Machine-learning estimates, not calculations

polar orthorhombic HfO2, Si on Hf's site next to interstitial K by estimated HSE06 => binding energy in the neutral charge state 1.74 eV
hexagonal GaN, nearest-neighbor pair of a Zn atom occupying a Ga site and Cd at a Ga site by ML-predicted HSE06 => binding energy for Cd_Ga(0) + Zn_Ga(0) → Cd_Ga–Zn_Ga(0) 0.36 eV
alpha-Al2O3 (R-3c), Li_Al-Li_i pair by ML-estimated HSE06 => binding energy in the neutral charge state 7.98 eV
2H-WSe2 (P63/mmc), nearest-neighbour pair of Ca occupying one W site and one H atom in an interstitial position by ML-predicted HSE06 => binding energy (positive if they attract) (Ca_W(-2) + H_i(+1) → Ca_W–H_i(-1)) 1.29 eV
4H-SiC (P63mc), substitutional W on the Si site and substitutional B on the Si site side by side by surrogate HSE06 => complex binding energy for total charge 0 0.65 eV
zinc-blende GaAs, one Cu atom in place of a host Ga atom adjacent to the Cd_Ga substitutional defect by ML-HSE06 => reaction energy gain for Cd_Ga(-1) + Cu_Ga(0) → Cd_Ga–Cu_Ga(-1) 0.07 eV
bulk hexagonal BN, nearest-neighbor pair of an extra, interstitial manganese atom and a V_B vacancy by ML-predicted HSE06 => binding energy for v_B(-2) + Mn_i(0) → v_B–Mn_i(-2) 5.42 eV
α-quartz SiO2, substitutional Sr on the Si site in the first coordination shell of C occupying one Si site by estimated HSE06 => binding energy for all-neutral constituents 1.93 eV
CuAu-I ordered InGaAs2 (P-4m2), Ge_In substitution paired with a H atom at an interstitial site, an ordered alloy by estimated HSE06 => fixed-charge binding energy for Ge_In(+1) + H_i(+1) + 2 e⁻ → Ge_In–H_i(0) 0.16 eV
hafnon, HfSiO4, nearest-neighbour pair of the Be-on-Si substitution and W on the Hf sublattice by surrogate HSE06 => pair binding energy (Be_Si(-2) + W_Hf(-3) → Be_Si–W_Hf(-5)) -1.86 eV
ceria (CeO2), Ag_Ce-Li_i complex by surrogate HSE06 => stabilization energy of the pair in Ag_Ce(-3) + Li_i(+1) → Ag_Ce–Li_i(-2) 1.15 eV
β-Ga2O3, Cr_i interstitial paired with a Ni atom at an interstitial site by ML-HSE06 => binding energy (positive if they attract) (Cr_i(+1) + Ni_i(0) → Cr_i–Ni_i(+1)) 0.34 eV
quartz-type GeO2, N interstitial with Sc at a site normally held by Ge as its nearest neighbour by ML-estimated HSE06 => charge-conserving binding energy for Sc_Ge(-1) + N_i(-1) → Sc_Ge–N_i(-2) -0.22 eV
fluorite CaF2, Al_Ca-Sc_Ca complex by estimated HSE06 => binding energy (positive if they attract) (between neutral defects) 0.99 eV
wurtzite AlN, Y_Al-Cl_i pair by ML-HSE06 => fixed-charge binding energy (q = 0) 0.53 eV
monoclinic ZrO2, Be_Zr-Na_i complex by ML-HSE06 => reaction energy gain for Be_Zr(+1) + Na_i(+1) → Be_Zr–Na_i(+2) 0.89 eV